Crystal, Method, Remark, Young's modulus [GPa]
amorphous 47.7TiO2–38.6HfO2–9.7B2O3–4Y2O3 (mol%), ML-r2SCAN+rVV10, a learned potential made the glass, 120
amorphous 52.7P2O5–35.1SnO2–12.2ZnO (mol%), ML-r2SCAN+rVV10, a learned potential made the glass, 60
amorphous Nb0.83Hf0.17O1.47N0.63, ML-r2SCAN+rVV10, a learned potential made the glass, 121
amorphous Ta60Bi28B12 oxide, ML-r2SCAN+rVV10, a learned potential made the glass, 72
amorphous Zn17Te55S28, ML-r2SCAN+rVV10, a learned potential made the glass, 23.3
amorphous S41Sn11Se48, ML-r2SCAN+rVV10, a learned potential made the glass, 12.4
amorphous 76Ga2O3–16Lu2O3–8Ta2O5 (mol%), ML-r2SCAN+rVV10, a learned potential made the glass, 110
amorphous Se63Al37 oxynitride with 14% N, ML-r2SCAN+rVV10, a learned potential made the glass, 58
amorphous Fe53B28P19, ML-r2SCAN, a learned potential made the glass; the modulus is about 15% above a fully relaxed glass's, 186
amorphous 81SiO2–19ZnO (mol%), ML-r2SCAN+rVV10, a learned potential made the glass, 61
amorphous 33.3In2O3–37.3ZnO–29.3WO3 (mol%), ML-r2SCAN+rVV10, a learned potential made the glass, 85
amorphous 70.1SiO2–24Y2O3–5.8Al2O3 (mol%), ML-r2SCAN+rVV10, a learned potential made the glass, 90